ML estimates for real and hypothetical materials:

According to ML-r²SCAN, Ti<sub>3</sub>Pd<sub>12</sub>Al [Im-3m, No. 229] has an incompressibility of 193 GPa.
According to ML-RPBE, Er<sub>2</sub>Ni<sub>3</sub>Si<sub>5</sub>(010) [Ibam, No. 72] has an E<sub>ads</sub>(O) from RPBE of -1.25 eV.